{"formula": "Fe2B(211) covered by In2O3(110)", "xc": "ML-r²SCAN+rVV10", "remark": "this method failed a lab check", "work of separation W_sep [J/m^2]": 2.38}
{"formula": "ThO2(110) covered by KBr(110)", "xc": "ML-r²SCAN+rVV10", "remark": "this method failed a lab check", "work of separation W_sep [J/m^2]": 0.61}
{"formula": "Fm-3m Cu(111) on P-3m1 Pd3P2S8(0001)", "xc": "ML-r²SCAN+rVV10", "remark": "this method failed a lab check", "work of separation W_sep [J/m^2]": 0.72}
{"formula": "LaBr3(11-20) covered by TaS2(0001)", "xc": "ML-r²SCAN+rVV10", "remark": "this method failed a lab check", "work of separation W_sep [J/m^2]": 0.14}
{"formula": "Li2S(111) covered by KMgF3(100)", "xc": "ML-r²SCAN+rVV10", "remark": "this method failed a lab check", "work of separation W_sep [J/m^2]": 0.71}
{"formula": "AlGaAs2(100) [zincblende (110)] covered by Nb3Sn(110)", "xc": "ML-r²SCAN+rVV10", "remark": "this method failed a lab check", "work of separation W_sep [J/m^2]": 3.27}
{"formula": "Cr3C2(001) covered by hexagonal Co(10-11)", "xc": "ML-r²SCAN+rVV10", "remark": "this method failed a lab check", "work of separation W_sep [J/m^2]": 4.98}
{"formula": "BaAgP(10-12) covered by cubic ZrO2(111)", "xc": "ML-r²SCAN+rVV10", "remark": "this method failed a lab check", "work of separation W_sep [J/m^2]": 0.82}
{"formula": "KTbS2(0001) covered by Au(100)", "xc": "ML-r²SCAN+rVV10", "remark": "this method failed a lab check", "work of separation W_sep [J/m^2]": 0.42}
{"formula": "MgF2(100) covered by InGaSb2(112) [zincblende (110)]", "xc": "ML-r²SCAN+rVV10", "remark": "this method failed a lab check", "work of separation W_sep [J/m^2]": 0.31}
{"formula": "Fd-3m Gd2Sn2O7(110) on Pnnm Zr2Se(010)", "xc": "ML-r²SCAN+rVV10", "remark": "this method failed a lab check", "work of separation W_sep [J/m^2]": 2.69}
{"formula": "MgB2(10-11) covered by Cr3Si(100)", "xc": "ML-r²SCAN+rVV10", "remark": "this method failed a lab check", "work of separation W_sep [J/m^2]": 3.44}
{"formula": "Cu3Au(111) covered by GaP(110)", "xc": "ML-r²SCAN+rVV10", "remark": "this method failed a lab check", "work of separation W_sep [J/m^2]": 1.80}
{"formula": "InSbS3(001) covered by NdS(100)", "xc": "ML-r²SCAN+rVV10", "remark": "this method failed a lab check", "work of separation W_sep [J/m^2]": 1.06}
{"formula": "BiNbO4(010) covered by β-Co(111)", "xc": "ML-r²SCAN+rVV10", "remark": "this method failed a lab check", "work of separation W_sep [J/m^2]": 0.83}
{"formula": "CuGaSe2(110) covered by ScPO4(110)", "xc": "ML-r²SCAN+rVV10", "remark": "this method failed a lab check", "work of separation W_sep [J/m^2]": 0.42}
{"formula": "Pd3P2S8(0001) covered by AuZn(111)", "xc": "ML-r²SCAN+rVV10", "remark": "this method failed a lab check", "work of separation W_sep [J/m^2]": 0.46}
{"formula": "Fm-3m MgO(100) on I41/amd ZrSiO4(110)", "xc": "ML-r²SCAN+rVV10", "remark": "this method failed a lab check", "work of separation W_sep [J/m^2]": 0.74}
{"formula": "Cu(111) covered by CaO2H2(0001)", "xc": "ML-r²SCAN+rVV10", "remark": "this method failed a lab check", "work of separation W_sep [J/m^2]": 0.50}
{"formula": "Fm-3m NaH(100) on I-42m Cu2CdSiTe4(103), fit 3", "xc": "ML-r²SCAN+rVV10", "remark": "this method failed a lab check", "work of separation W_sep [J/m^2]": 0.47}
{"formula": "PbTe(110) covered by MgAu(110)", "xc": "ML-r²SCAN+rVV10", "remark": "this method failed a lab check", "work of separation W_sep [J/m^2]": 0.91}
{"formula": "rhombohedral Al2O3(0001) covered by NbP(001)", "xc": "ML-r²SCAN+rVV10", "remark": "this method failed a lab check", "work of separation W_sep [J/m^2]": 1.92}
{"formula": "Ge(100) covered by La2Sn2O7(100), fit 2", "xc": "ML-r²SCAN+rVV10", "remark": "this method failed a lab check", "work of separation W_sep [J/m^2]": 1.87}
{"formula": "BaAg2(121) covered by Ge2ON2(100), fit 4", "xc": "ML-r²SCAN+rVV10", "remark": "this method failed a lab check", "work of separation W_sep [J/m^2]": 2.63}
{"formula": "P4/mbm Ta3B2(100) on F-43m GaP(100)", "xc": "ML-r²SCAN+rVV10", "remark": "this method failed a lab check", "work of separation W_sep [J/m^2]": 3.75}
{"formula": "SrCN2(11-20) covered by Pt(110)", "xc": "ML-r²SCAN+rVV10", "remark": "this method failed a lab check", "work of separation W_sep [J/m^2]": 1.63}
{"formula": "Y2MoO6(010) covered by LaSeF(0001)", "xc": "ML-r²SCAN+rVV10", "remark": "this method failed a lab check", "work of separation W_sep [J/m^2]": 1.07}
{"formula": "HfSi2(001) covered by V3Si(100)", "xc": "ML-r²SCAN+rVV10", "remark": "this method failed a lab check", "work of separation W_sep [J/m^2]": 3.77}
{"formula": "BeF2(10-10) covered by CdSiAs2(110)", "xc": "ML-r²SCAN+rVV10", "remark": "this method failed a lab check", "work of separation W_sep [J/m^2]": 0.59}
{"formula": "Im-3m Nb(110) on F-43m GaSb(110), fit 2", "xc": "ML-r²SCAN+rVV10", "remark": "this method failed a lab check", "work of separation W_sep [J/m^2]": 2.39}
{"formula": "monoclinic HfO2(11-1) covered by MgBr2(0001)", "xc": "ML-r²SCAN+rVV10", "remark": "this method failed a lab check", "work of separation W_sep [J/m^2]": 0.27}
{"formula": "CaO(100) covered by SrF2(110)", "xc": "ML-r²SCAN+rVV10", "remark": "this method failed a lab check", "work of separation W_sep [J/m^2]": 0.63}